Machine-learning estimates, not calculations

monoclinic gallium oxide, rhenium dopant on a gallium site adjacent to a strontium dopant on a gallium site
functional: surrogate HSE06
remark: shallow levels aren't counted
(2+/3+) level relative to the valence band maximum: 1.17 eV

α-quartz SiO2 (P3221), Ag on Si's site next to Sc on Si's site
functional: ML-HSE06
remark: shallow levels aren't counted
(2-/1-) level relative to the valence band maximum: 2.69 eV

4H-silicon carbide (P63mc, #186), gold dopant on a carbon site adjacent to a tellurium dopant on a carbon site
functional: estimated HSE06
remark: shallow levels aren't counted
(1+/2+) level's depth below the conduction band minimum: 2.31 eV

diamond cubic silicon, substitutional palladium atom adjacent to a substitutional antimony atom
functional: ML-HSE06
E_bind for neutral defects (positive means attraction): 0.85 eV

HfO2 (Pca21), F on O's site next to In on Hf's site
functional: ML-HSE06
E_bind for EF = Ev + Eg/2 (positive means attraction): 0.48 eV

rutile titanium dioxide, gallium dopant on a titanium site adjacent to chlorine at an interstitial site
functional: surrogate HSE06
remark: shallow levels aren't counted
(1-/0) level's depth below the conduction band minimum: 1.26 eV

fluorite calcium fluoride, aluminum dopant on a calcium site adjacent to copper at an interstitial site
functional: surrogate HSE06
remark: shallow levels aren't counted
(2-/0) level's depth below the conduction band minimum: 0.26 eV

germanium-I, substitutional aluminum atom adjacent to a substitutional zinc atom
functional: ML-predicted HSE06
remark: shallow levels aren't counted
(2-/1-) level relative to the valence band maximum: 0.28 eV

wurtzite GaN (P63mc), interstitial Be next to interstitial H
functional: ML-predicted HSE06
E_bind for (Be_{i}–H_{i})^• formed from Be_{i}^•• + H_{i}′ (positive means attraction): 2.06 eV

zinc-blende SiGe (F-43m), As on Ge's site next to As on Ge's site, an ordered alloy
functional: surrogate HSE06
E_bind for (As_{Ge}–As_{Ge})^•• formed from As_{Ge}^• + As_{Ge}^• (positive means attraction): -0.29 eV

Si2N2O (Cmc21), Zr on Si's site next to interstitial Cu
functional: ML-estimated HSE06
remark: shallow levels aren't counted
(1+/2+) level relative to the valence band maximum: 0.67 eV

cuprite cuprous oxide, silicon dopant on an oxygen site adjacent to a titanium dopant on a copper site
functional: estimated HSE06
E_bind for (Si_{O}–Ti_{Cu})^× formed from Si_{O}^× + Ti_{Cu}^× (positive means attraction): 0.38 eV

cubic gallium arsenide, molybdenum dopant on a gallium site adjacent to a selenium dopant on an arsenic site
functional: ML-predicted HSE06
remark: shallow levels aren't counted
(1+/2+) level relative to the valence band maximum: 0.34 eV

Si3N4 (P63/m), Ta migration by the interstitial mechanism, β-phase, charge +1
functional: estimated HSE06
migration barrier: 0.97 eV

Au (Fm-3m), S migration by the vacancy mechanism, fcc, on Au's site, paired with a vacancy of Au
functional: ML-predicted r2SCAN
migration barrier: 0.29 eV

CdTe (F-43m), La migration by the vacancy mechanism, zinc-blende, on Cd's site, paired with a vacancy of Cd, charge -1
functional: ML-predicted HSE06
migration barrier: 1.51 eV

monoclinic zirconia, phosphorus dopant on an oxygen site adjacent to a tellurium dopant on an oxygen site
functional: surrogate HSE06
remark: shallow levels aren't counted
(1+/3+) level relative to the valence band maximum: 2.52 eV

wurtzite aluminum nitride (P63mc, #186), chlorine dopant on a nitrogen site adjacent to iron at an interstitial site
functional: ML-estimated HSE06
E_bind for neutral defects (positive means attraction): 0.6 eV

corundum (alumina), beryllium dopant on an aluminum site adjacent to a fluorine dopant on an oxygen site
functional: ML-estimated HSE06
E_bind for (Be_{Al}–F_{O})^• formed from Be_{Al}^× + F_{O}^• (positive means attraction): 0.49 eV

cubic ceria, scandium dopant on a cerium site adjacent to nitrogen at an interstitial site
functional: ML-predicted HSE06
E_bind for (Sc_{Ce}–N_{i})^× formed from Sc_{Ce}′ + N_{i}^• (positive means attraction): 0.96 eV

WS2 (P63/mmc), Si migration by the interstitial mechanism, bulk 2H, charge +4
functional: surrogate r2SCAN
migration barrier: 1.45 eV

cubic yttrium oxide (Ia-3, #206), magnesium dopant on an yttrium site adjacent to iron at an interstitial site
functional: ML-HSE06
E_bind for (Mg_{Y}–Fe_{i})^••• formed from Mg_{Y}^× + Fe_{i}^••• (positive means attraction): 0.95 eV

zinc-blende boron arsenide, molybdenum interstitial migration, neutral charge state
functional: ML-estimated r2SCAN
migration barrier: 2.67 eV

rutile germanium dioxide, aluminum dopant on a germanium site adjacent to a sodium dopant on a germanium site
functional: ML-predicted HSE06
E_bind for (Al_{Ge}–Na_{Ge})′ formed from Al_{Ge}′ + Na_{Ge}^× (positive means attraction): 0.48 eV